According to ML-r²SCAN+U, Sr4MnF10 (I4/m) has a predicted band gap of 5.56 eV.
At the ML-r²SCAN+U+rVV10 level, CaGeTeSe$_6$ (P4$_2$nm, #102) shows a predicted band gap of 0.42 eV.
At the ML-DFT-r2SCAN level, Zn7N6 (R3m) shows a predicted band gap of 0.00 eV.
According to ML-r²SCAN+rVV10, Fr$_2$CaThTe$_4$ (P2/m, #10) has a predicted band gap of 1.59 eV.
At the ML-DFT-r2SCAN level, LaTh2Fe2N7 (P-1) shows a predicted band gap of 0.20 eV.
According to ML-DFT-r2SCAN, TmCo6Ge6 (Pm-3) (remark: 4f levels left out) has a predicted band gap of 0.00 eV.
At the ML-DFT-r2SCAN level, BaCaNdYO$_6$ (Cmc2$_1$, #36) (remark: 4f levels left out) shows a predicted band gap of 3.18 eV.
At the ML-r²SCAN+rVV10 level, In$_2$CaS (R$\bar{3}$m, #166) shows a predicted band gap of 0.00 eV.
According to ML-DFT-r2SCAN, MnCoGe2 (P21/m) has a predicted band gap of 0.00 eV.
At the ML-DFT-r2SCAN level, Nd3Hg2MoAs6 (I-4m2) (remark: 4f levels left out) shows a predicted band gap of 0.00 eV.
At the ML-DFT-r2SCAN level, ThReB$_4$ (Cmmm, #65) shows a predicted band gap of 0.00 eV.
At the ML-DFT-r2SCAN level, ditin(II) oxide sulfate (P$\bar{4}$2$_1$c, #114) shows a predicted band gap of 4.08 eV.
At the ML-r²SCAN+rVV10 level, C26H31NO4 (P1) shows a predicted band gap of 3.44 eV.
At the ML-DFT-r2SCAN level, PtCuGa (P3m1, #156) shows a predicted band gap of 0.00 eV.
At the ML-DFT-r2SCAN level, MgSb$_2$ (C2/m, #12) shows a predicted band gap of 0.00 eV.
At the ML-DFT-r2SCAN level, Hf$_2$CoPd (C2/m, #12) shows a predicted band gap of 0.00 eV.